Estimated by a model fitted to DFT

Fddd Ag2SeO4(011) on I-42d CuInSe2(110) by ML-r²SCAN+rVV10 => work of separation 0.85 J/m²
Hf₅Te₄ (110) (I4/m)/BiVO₄ (010) (C2/c) stack by ML-r²SCAN+rVV10 (remark: this method failed a lab check: work of separation) => work of separation 1.35 J/m²
Ba₃SnO (110) (Pm3̄m)/ScGe (001) (Cmcm) stack by ML-r²SCAN+rVV10 => work of separation 0.81 J/m²
CuAu (101) deposited on CaWO₄ (001) (scheelite type) by ML-r²SCAN+rVV10 (remark: this method failed a lab check: a work of adhesion's change between two substrates) => work of separation 0.43 J/m²
Pm-3m YbIn(100) on P4/nmm NdOCl(001) by ML-r²SCAN+rVV10 (remark: this method failed a lab check: work of separation) => work of separation 0.66 J/m²
W (110) (Pm3̄n)/Ag (110) (Fm3̄m) stack by ML-r²SCAN+rVV10 => work of separation 3.19 J/m²
Fe (100) (Im3̄m)/NaI (100) (Fm3̄m) stack by ML-r²SCAN+rVV10 (remark: this method failed a lab check: work of separation) => work of separation 0.43 J/m²
P41212 TeO2(101) on P3121 AlAsO4(0001) by ML-r²SCAN+rVV10 => work of separation 1.23 J/m²
P21/m HfSe3(001) on P2/c Lu2WO6(001) by ML-r²SCAN+rVV10 => work of separation 0.51 J/m²
P-6m2 TaN(10-10) on Fm-3m NbC(100) by ML-r²SCAN+rVV10 => work of separation 1.08 J/m²
Ni₂In₃ (011̄1) (P3̄m1)/CaS (100) (Fm3̄m) stack by ML-r²SCAN+rVV10 (remark: this method failed a lab check: work of separation) => work of separation 0.59 J/m²
K₂S (110) (Fm3̄m)/Rb₂TeCl₆ (110) (Fm3̄m) stack by ML-r²SCAN+rVV10 => work of separation 0.23 J/m²